Machine-learning estimates, not calculations

1. Ru(0001) bonded to Ti2N(110): ML-r2SCAN+rVV10 (remark: this method has passed no lab check, and failed one on pairs that react) interface separation energy 3.9 J m-2
2. tetragonal SnO(001) deposited on cubic MnS(100): ML-r2SCAN+rVV10 work of separation per unit area 0.6 J m-2
3. γ′-Cu3Al(001) deposited on cubic YPt3(100): ML-r2SCAN+rVV10 work of separation per unit area 3.9 J m-2
4. bcc Nb(110) deposited on trigonal SrMg2Bi2(0001): ML-r2SCAN+rVV10 (remark: this method failed a lab check: work of separation) work of separation per unit area 1.6 J m-2
5. cubic YB12(100) deposited on cubic HfN(100): ML-r2SCAN+rVV10 work of separation per unit area 3.1 J m-2
6. hexagonal Co(0001) deposited on chalcopyrite-type CuPN2(100): ML-r2SCAN+rVV10 (remark: this method failed a lab check: work of separation) work of separation per unit area 2.7 J m-2
7. cubic Lu2O3(110) deposited on rhombohedral Ba2BiSbO6(11-20): ML-r2SCAN+rVV10 work of separation per unit area 1.2 J m-2
8. P63/mmc Sc2O2S(0001) on Pbca PdSe2(001): ML-r2SCAN+rVV10 work of separation per unit area 0.3 J m-2
9. R-3m MoB2(10-14) on P21/m ZrTe3(10-1): ML-r2SCAN+rVV10 work of separation per unit area 1.4 J m-2
10. orthorhombic LaRh(001) deposited on hexagonal Hf5Ge3(10-10): ML-r2SCAN+rVV10 work of separation per unit area 3 J m-2
11. I4/mcm W5Si3(110) on P-4m2 Si3Ge(112) [diamond structure (110)]: ML-r2SCAN+rVV10 (remark: this method failed a lab check: work of separation) work of separation per unit area 3.2 J m-2
12. cubic MgAg(100) deposited on cubic LuPd(100): ML-r2SCAN+rVV10 work of separation per unit area 3.1 J m-2
13. CuZn(110) bonded to ReB2(11−20): ML-r2SCAN+rVV10 (remark: this method has passed no lab check, and failed one on pairs that react) interface separation energy 3.7 J m-2
14. fluorite-type PrH2(111) deposited on hexagonal YCu5(0001): ML-r2SCAN+rVV10 work of separation per unit area 1.9 J m-2
15. cubic InAs(100) deposited on cubic MnO(100): ML-r2SCAN+rVV10 work of separation per unit area 0.9 J m-2
16. bcc Mo(100) deposited on tetragonal AgAuF4(100): ML-r2SCAN+rVV10 (remark: this method failed a lab check: work of separation) work of separation per unit area 4.3 J m-2